Estimates, from a fitted model

For each compound: ML-estimated stiffness coefficient C44 [GPa]; ML-estimated room-temperature thermal conductivity [W/(m K)]; ML-estimated modulus of compression [GPa]
Hf₀.₆Zr₀.₄, 45 22.0 101
Zn0.23Cd0.77Se, 17 3.30 55
Ir0.1Cr0.9O2, 120 10.0 238
NdCd₃, 31 26.3 58
Rb₃AuO₃, 10 1.01 30.0
Sr3Ga2Br2O5 (I4/mmm), 34 2.30 77
Co0.4Fe0.6, 120 115 180
Na₂Dy₂Ge₃O₁₀, 40 2.88 92